1. GaZrPd2 (Fm-3m): ML-r²SCAN ε″(633 nm) 11.0
2. Sn3Rh2Sr3 (P3): ML-r²SCAN ε″ (interband, 0.5 eV) 53
3. In2Co3Ta (P4/mmm): ML-r²SCAN ρλ along the worst axis 89 ×10⁻¹⁶ Ω m²
4. amorphous Si57Al20Na18Ba5 oxide: ML-r2SCAN+rVV10 (remark: a learned potential made the glass) mean bond length ⟨d⟩ 1.926 Å